C6H4BrNO (space group P21/c) / ML-r²SCAN / static dielectric constant κ: 4.42
CuPd(110) on KBr(001) (rock salt structure) / ML-r2SCAN+rVV10 (remark: this method failed a lab check) / interfacial cleavage energy: 0.58 J/m^2
Au(111)–WSe2 monolayer interface / ML-r2SCAN+rVV10 / unrelaxed interfacial cleavage energy: 0.62 J/m^2
La5Au5Al2 (31-3) (space group C2/m, #12) / ML-r²SCAN / electron work function: 3.18 eV